Rough figures, taken from calculations and perturbed at random

α-Al2O3, Si atom occupying an Al site paired with an Al vacancy by approximate HSE06 (remark: Si_Al–v_Al can rearrange into a lower defect) => position of the -1/-2 level above the VBM 1.69 eV
HfO2 (space group Pca21), nearest-neighbor pair of nitrogen substituting for oxygen and carbon in place of one oxygen atom by approximate HSE06 => +1/0 level, VBM-referenced 3.93 eV